Estimated by a model fitted to DFT

| formula | system | functional | remark | result |
|---|---|---|---|---|
| sapphire (aluminum oxide) | (In_Al–F_i) defect complex | estimated HSE | shallow levels aren't counted | (+/0) thermodynamic transition level above the valence band edge 0.74 eV |
| monoclinic hafnia | (Nb_Hf–Zr_Hf) defect complex | ML-HSE | - | E_bind for Nb_Hf^• + Zr_Hf^× → (Nb_Hf–Zr_Hf)^• (energy released on pairing) 0 eV |
| 4H-silicon carbide | v_C-mediated Cl_C diffusion, charge state +2 | surrogate r²SCAN | - | migration barrier 4.29 eV |